A fitted model's guesses (not first-principles results):

[ML-r²SCAN+rVV10] tetragonal CuBSe₂(110) deposited on rhombohedral ZnTiO₃(0001), fit 2 (remark: this method failed a lab check): interface separation energy = 0.42 J/m2
[ML-r²SCAN+rVV10] trigonal SnS₂(0001) deposited on chalcopyrite-type CuPN₂(100), fit 3 (remark: this method failed a lab check): interface separation energy = 0.53 J/m2